Compound	Space group	Theory	Remark	Estimated band gap [eV]
K4SrSb2	R-3m	ML-HSE06+D3	-	1.32
Mg3NiMo4Pt2O14	P1	ML-HSE06	-	1.45
Sc2CuTe4	No. 4	ML-HSE06	-	0.00
Bi8GeSi7O28	No. 8	ML-HSE06	-	4.02
BaPr2Ge2O8	P-1	ML-GW (G0W0 from HSE06)	4f levels left out	6.95
Sr4ThC9	No. 229	ML-HSE06	-	0.00
PbCaTiNbO6	No. 71	ML-HSE06	-	0.20
Ti3Nb3I2Cl14	No. 2	ML-HSE06	-	1.07
C15H12P2S6	P-1	ML-HSE06	-	2.91
Tb3Y3MnCuO12	No. 2	ML-HSE06	4f levels left out	2.66
CoGaAsO	No. 129	ML-HSE06	-	0.00
AgZn2ScSe4	Pmn21	ML-HSE06	-	2.69
Sc4HfAg	No. 123	ML-HSE06	-	0.00
ZnClBr	Pmmn	ML-HSE06	-	4.70
Rb3HgO(PO4)	No. 8	ML-HSE06	-	3.82
Na4SrSb2	No. 166	ML-HSE06+D3	-	1.32
MgCd7In16I32	C2/m	ML-HSEsol	-	2.08
Y3Zr2Ga10Co9	No. 216	ML-HSE06	-	0.00
ZrFeSn2Pb31Se38	No. 11	ML-HSE06	-	0.94
Ba4ThO6	No. 167	ML-HSE06	-	4.55
Cs6NiHf2O8	No. 12	ML-HSE06	-	3.99
C16H20Cl2CuN8O6	P-1	ML-HSE06	-	3.54
La2MnO6	No. 15	ML-HSE06	-	1.81
Ti15Al4Cr5B32	No. 194	ML-HSE06	-	0.00